Formula & Space group & Case & Theory & Energy to exchange two nearby atoms [eV] \\
\hline
Ta5Ge3 & Pmn2_1, No. 31 & paired Ge-on-Ta and Ta-on-Ge antisites, charge: 0 & ML-r2SCAN & 3.35 \\
post-perovskite calcium iridate & - & paired Ca-on-Ir and Ir-on-Ca antisites, charge: 0 & ML-r2SCAN & 4.22 \\
Ti3SiC & Cmcm, No. 63 & paired Si-on-Ti and Ti-on-Si antisites, charge: 0 & ML-r2SCAN & 4.45 \\
Ti2Ir9Zn & P4/mmm, No. 123 & paired Ir-on-Zn and Zn-on-Ir antisites, charge: 0 & ML-r2SCAN & -0.24 \\